Formula & Space group & Functional & Result \\
\hline
Ir1 Mo1 Pd4 & P3m1, no. 156 & ML-r2SCAN+rVV10 & magnetic moment 0.00 Bohr magnetons per atom \\
O12 V5 & C2, no. 5 & ML-r2SCAN shifted to the HSE06 gap & refractive index extrapolated to infinite wavelength 2.2 \\
CsRb3Na2As2 & P3m1 & ML-r2SCAN+rVV10 & mn* parallel to the (001) plane 0.16 m₀ \\
Br4 K2 Ni1 & I4/mmm, no. 139 & ML-r2SCAN+U+rVV10 shifted to the HSE06 gap & predicted blueshift of the absorption onset from the bandgap 0.34 eV \\
Y3Mg2Sn & P-3m1 & ML-DFT (r2SCAN) & absorption cross section per particle volume (C_abs/V) for a small sphere immersed in water, 700 to 1350 nm 4.7 μm²/μm³ \\
Ba1 Ca2 S4 Zn1 & Cmcm, no. 63 & ML-hybrid DFT (HSE06) & sub-gap reflectivity R 0.14 \\
Ca2 O2 P2 Rh1 Ru1 & P-4m2, no. 115 & ML-DFT (r2SCAN) & B 95 GPa \\
Lu2Te3Ga9 & C2/c & ML-DFT (r2SCAN) & imaginary part of the interband dielectric function at 2 eV 31 \\